Compound & Symmetry & Method & Effective mass of holes [m0] \\
\hline
SrZn$_{2}$Al$_{2}$N$_{4}$ & Cm & ML-r²SCAN & 1.25 \\
Cs$_{2}$Rb$_{2}$ZnSb$_{2}$ & R-3m & ML-r2SCAN+rVV10 & 1.49 \\
Mo8ClO20F7 & P21/m & ML-r²SCAN & 4.4 \\
K$_{6}$Nb$_{2}$S$_{7}$ & P-1 & ML-r²SCAN & 8.5 \\